crystal & space group & system & theory & work function φ [eV] \\
\hline
Ti2Os4SnSi & P4/mmm & (111) surface & ML-r²SCAN & 4.20 \\